# Surrogate-model predictions for materials that may not exist (not simulated directly)

P-4m2 InGaP2(112) [zincblende (110)] on Fm-3m CaS(100), fit 2 by ML-r2SCAN+rVV10 (remark: this method failed a lab check) → separation work 0.39 J/m^2
YSb–diamond (111) interface by ML-r2SCAN with HSE06 band edges (remark: this method failed a lab check) → n-type Schottky barrier height 4.02 eV
trigonal IrGe4 (10-10)/rhombohedral MoB2 (10-14) by ML-r2SCAN+rVV10 (remark: this method failed a lab check) → separation work 2.64 J/m^2
Ti3C2Cl2/single-layer BiOCl contact by ML-r2SCAN+rVV10 → ideal work of separation (unrelaxed) 0.21 J/m^2
Si0.72Ti0.14Hf0.07Al0.07O1.96 glass by ML-DFT-r2SCAN (remark: a learned potential made the glass) → static k value 5.47
Ti0.71Hf0.15Lu0.14O1.93 glass by ML-r2SCAN with HSE06's shift (remark: a learned potential made the glass; this method failed a lab check) → predicted optical gap E_opt from Tauc extrapolation 4.14 eV
orthorhombic Al5Zn3Sb5Te9 (P2221) by ML-r2SCAN+rVV10 → effective mass (holes) 0.50 m_0
amorphous Te80Sn20 oxide by ML-r2SCAN+rVV10 (remark: a learned potential made the glass) → ρ 5.67 g cm⁻³
amorphous B56Si29Al15 oxide by ML-r2SCAN+rVV10 (remark: a learned potential made the glass) → elastic modulus 41.9 GPa
monoclinic Nb6H4Cl3CsN2O3 (P21/m) by ML-r2SCAN+rVV10 → formation energy from the elements -1.49 eV/atom
BiSbS4 (2L) by ML-r2SCAN+rVV10 (remark: this method failed a lab check) → interfacial work of separation 0.266 J/m^2
tetragonal Ni6PdPtAl8 (P4/mmm) by ML-DFT-r2SCAN → modulus of elasticity in shear 71 GPa
monoclinic K2BiScSe4 (P2/m) by ML-r2SCAN+rVV10 → formation energy from the elements -1.39 eV/atom
Fe5Ga (Cmmm), (110) surface by ML-DFT-r2SCAN → work function φ 4.26 eV
tetragonal Zn3Te2S (I-4m2), interstitial H (H(i)) by an ML model of the study of a defect (r2SCAN, against HSE06's band edges) (remark: further charges may be stable) → energy of formation of the defect with the Fermi energy at the gap centre, in the growth limit that favours it 1.97 eV
orthorhombic FrRb3Li4Cl8 (Amm2) by ML-r2SCAN+D4 → formation energy from the elements -2.18 eV/atom
Ta2Ni–ZnO (000-1) interface by ML-r2SCAN with HSE06 band edges (remark: this method failed a lab check) → n-type Schottky barrier height 0.09 eV
In0.375Al0.1875Ga0.4375As/InAs interface (substrate: GaSb(001)) by ML-HSE06+SOC (remark: this method failed a lab check) → valence band discontinuity ΔEv (positive if higher in In0.375Al0.1875Ga0.4375As) 0.12 eV
Li8Zn3HgGe4Te16 (I-42m) by ML-r2SCAN+rVV10 → average linear thermal expansion coefficient at 300 K 10.3 10⁻⁶/K
monoclinic indium monosulfide (C2/m) by ML-r2SCAN+rVV10 → effective mass (holes) 0.52 m_0
Pd2AuIn2 (P4/mbm) by ML-DFT-r2SCAN → bare plasma frequency ωpl 5.96 eV
tetragonal Co2Ta5O14 (P42/mnm) by ML-DFT-r2SCAN → formation energy from the elements -2.74 eV/atom
Ru(0001) on SrSnO3(001) (orthorhombic perovskite structure) by ML-r2SCAN+rVV10 with HSE06 band edges → n-type Schottky barrier height 0.33 eV
TmCrTeO6 (P-31c) by ML-r2SCAN+U → effective mass (holes) 7.1 m_0